# Values estimated by a neural network for known or invented materials (not first-principles results)

- BOS (Ccc2, orthorhombic): ML-r2SCAN+rVV10 G 20.2 GPa